Estimates for ideal, clean interfaces

## P-3m1 Ta2C(01-11) grown on I-42d CuInTe2(103)
ML-predicted r2SCAN+rVV10 results
remark: this method failed a lab check: work of separation
work per unit area to separate the interface into two free surfaces: 2.07 J m-2

## Cmcm CrB(021) grown on Pnma Ca2Ge(100)
ML-predicted r2SCAN+rVV10 results
remark: this method failed a lab check: work of separation
work per unit area to separate the interface into two free surfaces: 2.16 J m-2